Estimates for ideal, clean interfaces

ML-predicted r2SCAN+rVV10 run on tantalum nitride (112̄0) [P6̄2m] on a tetragonal Cu₂HgSiTe₄ (001) substrate (remark: this method failed a lab check: work of separation) finished: work of separation = 0.8 J/m²